Surrogate-model predictions.

ML-r2SCAN+rVV10 run on YPtBi (F-43m) finished: vibrational contribution to the free energy at 50 K = 20 meV per atom
ML-r²SCAN run on Li3NpO4 (Fmmm) finished: vibrational contribution to the free energy at 50 K = 60 meV per atom
ML-r²SCAN run on tetragonal H2O (No. 136) finished: vibrational contribution to the free energy at 50 K = 206 meV per atom
ML-r²SCAN run on monoclinic GaB5O8(OH)2 (No. 5) finished: vibrational contribution to the free energy at 50 K = 145 meV per atom
ML-r²SCAN run on orthorhombic CaAg2HfO4 (No. 60) finished: vibrational contribution to the free energy at 50 K = 51 meV per atom
ML-r2SCAN+rVV10 run on TlBO2 (Pnma) finished: vibrational contribution to the free energy at 50 K = 87 meV per atom
ML-r²SCAN run on monoclinic K3Tb(PO4)2 (No. 11) finished: vibrational contribution to the free energy at 50 K = 76 meV per atom
ML-r2SCAN+rVV10 run on C6H13HgNO2Se (P21) finished: vibrational contribution to the free energy at 50 K = 208 meV per atom
ML-r2SCAN+rVV10 run on rhombohedral Tl10Te2Se3S15 (No. 166) finished: vibrational contribution to the free energy at 50 K = 23 meV per atom
ML-r²SCAN run on orthorhombic Ti8B3P2C3 (No. 63) finished: vibrational contribution to the free energy at 50 K = 74 meV per atom
ML-r²SCAN run on PAlC2 (P63mc) finished: vibrational contribution to the free energy at 50 K = 106 meV per atom
ML-r²SCAN run on tetragonal EuWO4 (No. 88) finished: vibrational contribution to the free energy at 50 K = 63 meV per atom
ML-r²SCAN run on Re10P3S3 (C2/m) finished: vibrational contribution to the free energy at 50 K = 42 meV per atom
ML-r²SCAN run on triclinic Ba2SrSe3N6 (No. 1) finished: vibrational contribution to the free energy at 50 K = 60 meV per atom
ML-r2SCAN+rVV10 run on hexagonal K2Ta3Ga3O13 (No. 186) finished: vibrational contribution to the free energy at 50 K = 66 meV per atom
ML-r²SCAN run on orthorhombic BaAl2W4Se4S9 (No. 43) finished: vibrational contribution to the free energy at 50 K = 43 meV per atom
ML-r²SCAN run on orthorhombic PbDy2Te4 (No. 62) finished: vibrational contribution to the free energy at 50 K = 14 meV per atom
ML-r2SCAN+rVV10 run on trigonal CsHo2Te3 (No. 164) finished: vibrational contribution to the free energy at 50 K = 15 meV per atom
ML-r²SCAN run on BaZrGe3O9 (C2/c) finished: vibrational contribution to the free energy at 50 K = 71 meV per atom
ML-r²SCAN run on Hf2InB3 (P-3m1) finished: vibrational contribution to the free energy at 50 K = 68 meV per atom
ML-r2SCAN+rVV10 run on tetragonal Sr6Al3Sn4SbS17 (No. 129) finished: vibrational contribution to the free energy at 50 K = 34 meV per atom
ML-r2SCAN+rVV10 run on tetragonal Li2HgSnTe4 (No. 111) finished: vibrational contribution to the free energy at 50 K = 24 meV per atom
ML-r2SCAN+rVV10 run on rhombohedral CdIn4As4Se (No. 160) finished: vibrational contribution to the free energy at 50 K = 25 meV per atom
ML-r2SCAN+rVV10 run on monoclinic Cs4AsH (No. 15) finished: vibrational contribution to the free energy at 50 K = 21 meV per atom
ML-r2SCAN+rVV10 run on orthorhombic Tm2InGaSe3S3 (No. 62) finished: vibrational contribution to the free energy at 50 K = 30 meV per atom
ML-r²SCAN run on trigonal Nb4TeC3 (No. 157) finished: vibrational contribution to the free energy at 50 K = 60 meV per atom
ML-r²SCAN run on CsK4GaO4 (Pbca) finished: vibrational contribution to the free energy at 50 K = 39 meV per atom
ML-r2SCAN+U+rVV10 run on hexagonal K3Mo2Cl9 (No. 194) finished: vibrational contribution to the free energy at 50 K = 27 meV per atom
ML-r2SCAN+U run on CaPd3(SiO4)3 (Imma) finished: vibrational contribution to the free energy at 50 K = 85 meV per atom
ML-r²SCAN run on cubic Sr2V2O7 (No. 227) finished: vibrational contribution to the free energy at 50 K = 60 meV per atom
ML-r²SCAN run on trigonal BaCu4ZrO(PO4)4 (No. 164) finished: vibrational contribution to the free energy at 50 K = 84 meV per atom
ML-r2SCAN+rVV10 run on orthorhombic CrSnF7 (No. 74) finished: vibrational contribution to the free energy at 50 K = 58 meV per atom